Properties predicted by machine learning (not simulated directly):

When Y5Rh6Zn [Immm] is calculated with ML-DFT (r2SCAN), the estimated energy band gap is 0.00 eV.

When Sr9In2Ga4S18 [Pc] is calculated with ML-r2SCAN+rVV10, the estimated energy band gap is 2.88 eV.

When Y2Bi3Sb5Te8O12 [P1] is calculated with ML-r2SCAN+rVV10, the estimated energy band gap is 0.51 eV.

We ran ML-r2SCAN+rVV10 on InSb3Se6 [P21/m] and found that its estimated energy band gap is 0.56 eV.

We ran ML-DFT (r2SCAN) on La3EuO4Cl4 [Pmm2] and found that its estimated energy band gap is 0.34 eV.

When Sn2GeO4 [P21] is calculated with ML-DFT (r2SCAN), the estimated energy band gap is 2.08 eV.

We ran ML-r2SCAN+U on Cs2KMn3F12 [C2/c] and found that its estimated energy band gap is 1.92 eV.

When Sc2Cu3Al9 [C2/c] is calculated with ML-DFT (r2SCAN), the estimated energy band gap is 0.00 eV.

When BaSrTiF6 [C2/m] is calculated with ML-r2SCAN+U+rVV10, the estimated energy band gap is 1.82 eV.

We ran ML-DFT (r2SCAN) on Mg2GaAs [P41212] and found that its estimated energy band gap is 0.49 eV.

When Ba19MgGa2Cu3Rh6 [I41/amd] is calculated with ML-r2SCAN+rVV10, the estimated energy band gap is 0.00 eV.

When Zr6Al6C9Sb2 [R-3m] is calculated with ML-r2SCAN+rVV10, the estimated energy band gap is 0.00 eV.